Q: What does ML-r2SCAN give for a BaCa4Rh2(031) slab [#46]?
A: The work function Φ is 2.5 eV.

Task: estimate the ML-r2SCAN result for a LiBeP(210) slab [#62] (from the bulk band edges).
Answer: E_vac − E_VBM 4.5 eV

Q: What does ML-r2SCAN, from the Fermi surface give for Zr5AuBi3 [#44]?
A: The direction-averaged plasma frequency is 2.7 eV.

Task: estimate the ML-HSE06 with spin–orbit coupling result for the interface of germanium with In0.5Al0.5P on a (001) Si0.25Ge0.75 substrate (remark: this method failed a lab check).
Answer: conduction band offset Ec(second layer) − Ec(first layer) 0.0 eV

Task: estimate the ML-r2SCAN result for Mg2InTaO6 [#146].
Answer: estimated bandgap energy 4.5 eV

Task: estimate the ML-r2SCAN+rVV10 result for the orthorhombic gadolinium aluminate (100)/hexagonal gallium nitride (11-20) interface (remark: this method failed a lab check).
Answer: separation work 2.0 J/m^2

Q: What does ML-r2SCAN give for La8Ag2Al [C2/m]?
A: The G is 14 GPa.

Q: What does ML-r2SCAN give for a film of V2B3 on cadmium sulfide (000-1)?
A: The interface energy per unit area is 1.5 J/m^2.

Q: What does ML-r2SCAN give for amorphous SiTaOx (Si:Ta = 54:46) (remark: a learned potential made the glass)?
A: The ΔE_form is -2.9 eV/atom.

Task: estimate the ML-r2SCAN+U result for K2NaCo(NO2)6 [#202] (remark: without LO-TO splitting).
Answer: highest Γ-point phonon frequency 1438 1/cm

Task: estimate the ML-r2SCAN result for a Zn2SnSiP4(102) slab [#82].
Answer: surface energy 0.9 J/m^2

Task: estimate the ML model of the study of adsorption in HSE06+D4 (starting from r2SCAN's structures) result for the (001) surface of CuHfO3 [Pbca].
Answer: energy of adsorption of OH from the D4-corrected HSE06 hybrid functional 1.2 eV

Q: What does ML-HSE06 give for Sr8La4Cu12O27 [#12]?
A: The estimated bandgap energy is 0.0 eV.

Q: What does ML-PBEsol give for a MgNi2Sn4(10-11) slab [#166]?
A: The work function Φ is 4.2 eV.

Q: What does ML-r2SCAN+rVV10 give for Ca4PBr5 [C2/m]?
A: The estimated bandgap energy is 2.3 eV.

Q: What does ML-r2SCAN give for an Ir5Al(10-1) slab [#14]?
A: The work function Φ is 5.1 eV.

Q: What does ML-HSE06 give for Zn2NiV3O8 [#5]?
A: The estimated bandgap energy is 2.1 eV.

Q: What does ML-r2SCAN give for HfThNd2Ge2 [#123] (remark: 4f levels left out)?
A: The estimated bandgap energy is 0.0 eV.

Q: What does ML-r2SCAN on a learned potential's paths give for vacancy-mediated oxygen self-diffusion in In3Cr3O [#227] (path: the easiest)?
A: The migration energy is 2.0 eV.

Task: estimate the ML-r2SCAN and r2SCAN+rVV10 result for Bi2CdSe4 [R-3m].
Answer: electronic dielectric constant 14

Task: estimate the ML-r2SCAN+rVV10 result for the (031) surface of Fe4Ni [Fmmm].
Answer: work function Φ 4.6 eV

Q: What does ML-HSE06 give for a hydrogen interstitial in Bi10Mo3O24 [#5] (remark: further charges may be stable)?
A: The (+1/0) CTL above the VBM is 2.8 eV.

Q: What does ML-r2SCAN+rVV10 give for the (100) surface of BaPd3Au9 [C2/m]?
A: The work function Φ is 4.5 eV.

Task: estimate the ML-r2SCAN with HSE06 band edges result for a film of zirconium disilicide on AlGaN2(000-1) (remark: this method failed a lab check).
Answer: electron injection barrier 1.8 eV